Estimates, from a fitted model

# ML-estimated refractive index; ML-estimated bulk modulus [gigapascals]; ML-estimated thermal conductivity [W/(m K)]; ML-estimated shear modulus [GPa]
TbAlBiBr9: 1.98 14 0.37 6.4
SrRu0.33Ti0.67O3 [Pnma]: 2.53 170 3.1 80
Zn0.7Cu0.3O: 2.20 130 6.3 42
Fe0.998Sr0.002CO3: 1.82 120 4.2 46
Ca9F21IMn2: 1.49 77 2.0 34
Si6GeP2I18F4: 2.21 11 0.68 5.3
Ca(BrO3)2: 1.70 30 2.0 17
MgGeBi2O6: 2.20 90 2.0 44
KHgCl3 [No. 65]: 1.73 21 0.57 9
TbAl3Sb3P: 3.72 62 3.3 29
Sc0.3In0.7N: 2.65 140 13 65
KPt2N3: 3.11 53 12 28
Ba3Ga2(OH)12: 1.65 42 1.3 22
CdSi0.95Ge0.05P2: 3.11 90 11 40
HgTe2Au2Cl15: 2.00 11 0.56 5.4
Be3Bi2Si6O18: 1.75 110 2.8 55
BInP2 [No. 216]: 3.27 110 25 59
Cd0.8Sr0.2F2: 1.54 90 1.5 30
Ba2V1.5In0.5O5: 2.20 120 1.8 53
SrTaCl7: 1.82 18 0.8 9
LiBr0.57I0.43: 1.86 23 0.9 13
Li0.5Cs0.5I: 1.81 13 0.57 7.1
FeBiO2Cl [C2/m]: 2.25 60 1.7 27
RbZnPSe4: 2.25 18 1.0 10